Predictions of a model fitted to DFT (not simulated directly).

We ran ML-r2SCAN+rVV10 on C₃H₂AgN₃O₂ (P2₁/c, No. 14) and found that its electron band mass is 4.3 m0. When Na₄Rh₂As₄H (P4/mnc, No. 128) is calculated with ML-DFT (PBEsol), the bulk modulus B is 60 GPa. We ran ML-r2SCAN+rVV10 on KGaSn₂I₄Br₄ (C2/m, No. 12) and found that its enthalpy of formation is -0.88 eV/atom. We ran ML-DFT (r2SCAN) on the (210) facet of zinc copper germanide Zn₁₂CuGe₃ (Fm3̄, No. 202) and found that its E_surf is 0.65 J m⁻². We ran ML-DFT (r2SCAN) on the crystalline MoScN₂–a-HfO₂ interface (remark: a learned potential made the glass) and found that its work of adhesion W_ad for rigid separation is 2.01 J m⁻². We ran ML-r2SCAN+rVV10 on Hg2PbSeS2 (P21) (remark: without LO-TO splitting) and found that its highest-frequency Γ mode without LO–TO splitting is 314 cm⁻¹. We ran ML-DFT (r2SCAN) on Rh₂CuBi intermetallic (Fm3̄m, No. 225) and found that its bulk resistivity at room temperature is 16.6 μΩ·cm. We ran ML-DFT (r2SCAN) on the crystalline Mo₃Zn–a-ZrO₂ interface (remark: a learned potential made the glass; this method failed a lab check) and found that its effective work function (EWF) is 3.96 eV. We ran ML-r2SCAN+U on Mg and Ni on each other's sites in Mg3NiO4 (Pm-3m) (charge: 0) and found that its formation energy of a pair of neighbouring anti-site defects is 0.13 eV. When I4₁md NbAs (001) deposited on R3̄m Bi₃Se₄ (0001) is calculated with ML-r2SCAN+rVV10 (remark: this method failed a lab check), the W_sep is 2.87 J m⁻². We ran ML-r2SCAN+rVV10 on Nb₆TeAu₃Se₁₂S₃ (P6₃/m, No. 176) and found that its shear elastic modulus is 20.0 GPa. When the barium manganese silicide BaMnSi (P4/nmm, No. 129) is calculated with ML-DFT (r2SCAN), the enthalpy of formation is -0.43 eV/atom.